# ML estimates for materials that may not exist

With ML-r²SCAN, we obtain for FrAlF4 in P4/mmm a glass limit of κ$_{lat}$ of 0.76 W/(m K).
With ML-r²SCAN, we obtain for CaTiGe2 in Cmcm (remark: probably metallic, and in good metals electrons carry most of the heat) a glass limit of κ$_{lat}$ of 0.9 W/(m K).
Calculations on tetragonal VPd$_9$Sn$_2$ in #123 with ML-r²SCAN (remark: probably metallic, and in good metals electrons carry most of the heat) yield a glass limit of κ$_{lat}$ of 0.9 W/(m K).
With ML-r²SCAN, we obtain for monoclinic Be$_6$V$_2$Bi$_4$Ir$_3$O$_{23}$ in #5 a glass limit of κ$_{lat}$ of 1.2 W/(m K).
With ML-r2SCAN+rVV10, we obtain for triclinic Na$_{24}$Li$_6$HgBi$_2$C$_{12}$O$_{28}$ in #2 a glass limit of κ$_{lat}$ of 1.0 W/(m K).
Calculations on hexagonal Mo$_2$In$_2$C in #194 with ML-r²SCAN (remark: probably metallic, and in good metals electrons carry most of the heat) yield a glass limit of κ$_{lat}$ of 0.9 W/(m K).
With ML-r²SCAN, we obtain for Lu3ScO7 in Cmcm a glass limit of κ$_{lat}$ of 1.2 W/(m K).
With ML-r²SCAN, we obtain for Mo3Ir12Pt8Rh4 in R-3 (remark: probably metallic, and in good metals electrons carry most of the heat) a glass limit of κ$_{lat}$ of 1.0 W/(m K).